Properties predicted by machine learning for known or invented materials (not calculations):

ML-r2SCAN shifted to the HSE06 gap run on CuMgSi₂O₆ (Pbca) finished: Abbe number = 51
ML-r²SCAN run on PaRbCs₂O₄ (P2/m) finished: transverse sound speed = 1.9 km/s
ML-r2SCAN+rVV10 run on GaLaBaTeS₂ (Cmcm) finished: formation energy with spin-orbit coupling = -1.8 eV/atom
ML-r²SCAN run on AlCo₄Mn₃ (I4/mmm) finished: vibrational free energy (600 K) = -87 meV/atom
ML-r²SCAN run on WSc₆Y₅Nd₃O₂₄ (Ibca) finished: Debye temperature = 544 K
ML-r²SCAN run on Mg₂Ir₉Rh (P4/mmm) finished: largest spin moment within a sphere = 0.5 μB
ML-r²SCAN run on Pd₂RuZr₂ (I4/mmm) finished: lowest plasmon = 11 eV
ML-r²SCAN run on Na₂BaO₄H₄ (P2₁/c) finished: distance to the next conduction band = 1.1 eV
ML-r²SCAN run on Pt₂Co₂YB₄ (P4₂mc) finished: net magnetic moment = 0.00 μB per atom
ML-r2SCAN+rVV10 run on P₁₈H₁₆Br₂N₄ (P2₁/c) finished: distance to the next conduction band = 0.0 eV
ML-r²SCAN run on Sr₇Al₄Fe₅P₇Pt₂₁ (Immm) finished: widest phonon gap = 70 cm-1
ML-r²SCAN run on TaK₃TeO₇ (P2₁/m) finished: vibrational free energy (200 K) = 45 meV/atom
ML-r²SCAN run on InNaP₄O₁₂ (P2₁/c) finished: volume = 13 Å³ per atom
ML-r2SCAN+rVV10 run on PdSrGaGe (R3m) finished: interband ε2 (3 eV) = 6.8
ML-HSE run on K₂Rb₃IO₆ (C2/m) finished: estimated least direct gap with spin-orbit coupling = 3.6 eV
ML-r²SCAN run on Ag₃Ni₂Co₃ (C2/m) finished: states at Fermi level with spin-orbit coupling = 0.63 per eV per atom
ML-r²SCAN run on Cr2Ir3Zn (P4/mmm) finished: interband ε2 (1.25 eV) = 45
ML-HSE run on TiMg₃BaN₄ (I4₁/a) finished: estimated least direct gap = 3.7 eV
ML-r²SCAN run on TcRaH₉ (P6₃/mmc) finished: hole mass (along c) = 1.0 m_e
ML-r2SCAN+rVV10 shifted to the HSE06 gap run on Ga₄Ba₇Se₁₃ (C2/c) finished: refractive index at long wavelengths = 2.4
ML-HSE run on Rb2Cr2O7 (C2/c) finished: reflectance below the gap = 0.059
ML-r²SCAN run on Zn₃Ni₃Ta₂ (Pmmm) finished: sunlight absorbed by an opaque piece = 41 %
ML-r2SCAN+rVV10 run on R-3c NdAlO3(01-12) on Pbcn Al2O3(100) finished: interface dipole = -1.4 eV
ML-r²SCAN run on Rh₃Y (Pm-3m), (100) surface plane finished: tensile surface stress averaged over directions = 1.3 N/m